Estimates from a network trained on simulations for known or invented materials (not simulated directly):

With ML-r²SCAN on a learned potential's paths, we obtain for Mg interstitial migration in Ga2IrMg (P21/c) (path: the easiest) a migration barrier of 0.48 eV.